Estimates from a network trained on simulations for known or invented materials:

Compound & Space group & Case & Method & Remark & Charge-state +1 formation energy (EF at the VB maximum) [eV] \\
\hline
monoclinic BaMg3O4 & #8 & point defect H_i, Δμ at the growth limit of lowest defect ΔHf & ML-r²SCAN with HSE06 band edges & further charges may be stable & -1.76 \\